Estimated by a model fitted to DFT

Within estimated r2SCAN+rVV10, a Fd$\bar{3}$m Gd$_2$Ti$_2$O$_7$(110)/R$\bar{3}$m BaGeF$_6$(11$\bar{2}$0) stack is found to have a separation work of 0.78 J/m².
a Pm$\bar{3}$m Cu$_3$Au(100)/P6$_3$/mmc MoS$_2$(0001) stack was studied in estimated r2SCAN+rVV10 (remark: this method failed a lab check: work of separation), where its separation work equals 1.38 J/m².
Within estimated r2SCAN+rVV10, a P4$_2$/mnm IrO$_2$(101)/P6$_3$/mmc MoS$_2$(0001) stack (remark: this method failed a lab check: work of separation) is found to have a separation work of 0.48 J/m².
Pm-3m YZn(111) on C2/m Ga4GeO8(20-1) was studied in estimated r2SCAN+rVV10 (remark: this method failed a lab check: work of separation), where its separation work equals 1.42 J/m².
Within estimated r2SCAN+rVV10, a P4/nmm InBi(102)/I$\bar{4}$2d CdSnAs$_2$(110) stack (remark: this method failed a lab check: work of separation) is found to have a separation work of 0.59 J/m².
a P6$_4$22 TaSi$_2$(10$\bar{1}$0)/Fm$\bar{3}$m Li$_2$S(110) stack was studied in estimated r2SCAN+rVV10 (remark: this method failed a lab check: work of separation), where its separation work equals 1.11 J/m².
Fd-3m C(100) on Fm-3m MgSe(100) was studied in estimated r2SCAN+rVV10, where its separation work equals 1.32 J/m².
Within estimated r2SCAN+rVV10, a Pnma GdAlO$_3$(100)/Pnma CaTiO$_3$(100) stack is found to have a separation work of 3.22 J/m².
a P4$_2$/mnm RuO$_2$(101)/I4/mcm W$_2$B(001) stack was studied in estimated r2SCAN+rVV10, where its separation work equals 5 J/m².
Within estimated r2SCAN+rVV10, Fm-3m CdF2(110) on P-43m Cu3TaS4(110) is found to have a separation work of 0.78 J/m².
Within estimated r2SCAN+rVV10, a Fd$\bar{3}$m MgRh$_2$O$_4$(100)/I4/mmm Ba$_2$ZnN$_2$(001) stack is found to have a separation work of 2.88 J/m².
a C2/m Nb$_2$Se(001)/P4/mcc TaTe$_4$(100) stack was studied in estimated r2SCAN+rVV10, where its separation work equals 0.68 J/m².
Within estimated r2SCAN+rVV10, a R$\bar{3}$m Ti$_8$C$_5$(0001)/P2$_1$2$_1$2 Pd$_7$Se$_4$(110) stack is found to have a separation work of 4.42 J/m².
a Pm$\bar{3}$n Nb$_3$Au(100)/P4/mmm CuAu(001) stack was studied in estimated r2SCAN+rVV10, where its separation work equals 4.3 J/m².
an I4/mcm W$_5$Si$_3$(100)/P4$_2$/mcm AgTaF$_6$(001) stack was studied in estimated r2SCAN+rVV10 (remark: this method failed a lab check: work of separation), where its separation work equals 1.65 J/m².
Within estimated r2SCAN+rVV10, an I4/mmm Mn$_3$Ga(001)/Im$\bar{3}$m Li(100) stack is found to have a separation work of 1.93 J/m².